Al9Fe25Si10Ir6 (Cmmm) by ML-DFT (r2SCAN) -> plasmonic FOM (−Re ε/Im ε) at 633 nm 0.00
rhombohedral Lu2BaFeO5 (No. 160) by ML-r2SCAN+U -> elastic modulus (E) 150 GPa
Rb4U3Si4O17 (C2/m) by ML-r2SCAN+U -> highest magnetic moment on any atom 1.53 Bohr magnetons
triclinic Ba5MgFe4(CO3)12 (No. 2) by ML-DFT (r2SCAN) -> elastic modulus (E) 84 GPa
CsSm2InSe4 (Cmcm), at 300 K by ML-r2SCAN+rVV10 -> c-axis phonon thermal conductivity k_ph 0.92 W/mK
Ba2TiS4 (P21/m), at 300 K by ML-DFT (r2SCAN) -> 90% thermal conductivity accumulation frequency 111 cm-1
Bi2SrO4 (R3m) by ML-r2SCAN+rVV10 -> longitudinal sound velocity 3.44 km/s
WNi6Cu (P4/mmm) by ML-DFT (r2SCAN) -> Re ε_r at 633 nm wavelength -11.4